Calculated results with some random noise added

A pair made of interstitial N and a F substitutional on O in monoclinic hafnium(IV) oxide was studied in approximate HSE06 hybrid DFT (remark: F_O–N_i can rearrange into a lower defect; N_i can rearrange into a lower defect), where its association energy ((F(O)-N(i))^× from F(O)^• + N(i)′, positive means attraction) equals 1.14 eV.